Surrogate-model predictions

When Bi₂Ir₂O₇ (110) grown on CaCl₂ (010) is calculated with ML-estimated r2SCAN+rVV10 (remark: this method failed a lab check: work of separation), the work of separation is 0.76 J/m².

When Ag₂F (01-11) grown on Ba₂BiSbO₆ (01-12) is calculated with ML-estimated r2SCAN+rVV10 (remark: this method failed a lab check: work of separation), the work of separation is 0.96 J/m².